Neural-network predictions for real and hypothetical materials.

When H$_{35}$Sr$_{65}$ glass (density 1.881 g/cm³) is calculated with ML-r2SCAN+rVV10 (remark: a learned potential made the glass), the tensile modulus is 23.7 GPa.